Machine-learning estimates for known or invented materials

Calculations on TlFeTe₂ [Fdd2] (calculated at 300 K) with ML-r²SCAN yield an isotopically pure lattice thermal conductivity of 0.34 W/(m·K).

With ML-r²SCAN+U, we obtain for In2(TeO3)F2 [I-4] (at 300 K) an isotopically pure lattice thermal conductivity of 1.06 W/(m·K).

With ML-r²SCAN, we obtain for Al2AsP [Imm2] (at 300 K) an isotopically pure lattice thermal conductivity of 57 W/(m·K).

Calculations on CaMg₃(HfO₃)₄ [R32] (calculated at 300 K) with ML-r²SCAN yield an isotopically pure lattice thermal conductivity of 3.7 W/(m·K).

With ML-r²SCAN, we obtain for LiMg2BiTe [R3m] a direction-averaged phonon thermal conductivity of the isotopically pure crystal at 300 K from the Boltzmann transport equation with r2SCAN of 4.5 W/(m·K).

Calculations on Te₂Pt₉Se₃S₄ [Pc] (calculated at 300 K) with ML-r²SCAN yield an isotopically pure lattice thermal conductivity of 16.6 W/(m·K).

Calculations on KNdS₂ [R3̄m] (calculated at 300 K) with ML-r²SCAN+rVV10 yield an isotopically pure lattice thermal conductivity of 4.6 W/(m·K).

With ML-r²SCAN, we obtain for CuZn2AlS4 [I-42m] (at 300 K) an isotopically pure lattice thermal conductivity of 12.1 W/(m·K).